Estimates from a network trained on simulations for known or invented materials

Q: What does ML-r2SCAN+rVV10 give for amorphous Ta94Hf4Ti2 oxide (remark: a learned potential made the glass)?
A: The density is 7.5 g/cc.

Task: estimate the ML-r2SCAN meta-GGA result for Y2Pt2Cr (Immm).
Answer: electron-phonon resistivity at 300 K 51 μΩ·cm

Q: What does ML-r2SCAN meta-GGA give for Sr3Zn2Fe4Co2Si5 (P-3m1)?
A: The incompressibility is 72 GPa.

Q: What does ML-r2SCAN+U and HSE06 give for Ba2FeTaS6 (Fm-3m)?
A: The static dielectric constant κ is 73.

Task: estimate the ML-r2SCAN meta-GGA result for YPd3P (P4/nmm).
Answer: electron-phonon resistivity at 300 K 40 μΩ·cm

Task: estimate the ML-r2SCAN meta-GGA result for non-crystalline Si–Mg–O–N (29.2 at.% Si, 9.2 at.% Mg, 49.2 at.% O and 12.3 at.% N) (remark: a learned potential made the glass).
Answer: predicted band gap including tail states 3.7 eV

Task: estimate the ML-r2SCAN+rVV10 result for a potassium hexachlorocadmate(11-20) slab (R-3c) (from the bulk band edges).
Answer: valence band maximum below the vacuum level 6.3 eV

Task: estimate the ML-DD-RSH-CAM result for a tin substitutional on boron in Ba3(BO3)P (P6_3/mmc) (remark: further charges may be stable).
Answer: (-1/0) thermodynamic transition level above the valence band edge 1.5 eV

Q: What does ML-r2SCAN+rVV10 give for WSe2 monolayer on a W(110) electrode?
A: The unrelaxed interfacial cleavage energy is 1.3 J/m^2.

Task: estimate the ML-HSE06 hybrid DFT result for Mg5Te4W7S23 (P2/m).
Answer: predicted bandgap 1.2 eV

Q: What does ML-r2SCAN meta-GGA give for RuAsSe (P21/c) (at 300 K)?
A: The phonon thermal conductivity of the isotopically pure crystal is 26 W m⁻¹ K⁻¹.

Task: estimate the ML-r2SCAN meta-GGA result for ZnGaCo4Sn2Ge2 (P3).
Answer: incompressibility 132 GPa